Q: What does ML-DFT-r2SCAN give for ZrCoSi2 (space group P4/nmm)?
A: The lattice vibrational free energy at 100 K is 46 meV atom⁻¹.

Task: estimate the ML-r2SCAN+U result for CaMgMo2F10 (space group Cm).
Answer: lattice vibrational free energy at 100 K 49 meV atom⁻¹

Task: estimate the ML-DFT-r2SCAN result for VZn3 (space group Pm-3m).
Answer: lattice vibrational free energy at 100 K 29 meV atom⁻¹

Q: What does ML-DFT-r2SCAN give for Nb2Ru3Ge2 (space group R3m)?
A: The lattice vibrational free energy at 100 K is 33 meV atom⁻¹.

Q: What does ML-DFT-r2SCAN give for CuSnAsP (space group Cc)?
A: The lattice vibrational free energy at 100 K is 28 meV atom⁻¹.

Task: estimate the ML-DFT-r2SCAN result for RaCl2F8 (space group I-4).
Answer: lattice vibrational free energy at 100 K 38 meV atom⁻¹

Task: estimate the ML-r2SCAN+U result for NdEuMn2Te2O12 (space group P3m1).
Answer: lattice vibrational free energy at 100 K 67 meV atom⁻¹

Task: estimate the ML-DFT-r2SCAN result for Cs4FrLiGa2F12 (space group R-3m).
Answer: lattice vibrational free energy at 100 K 34 meV atom⁻¹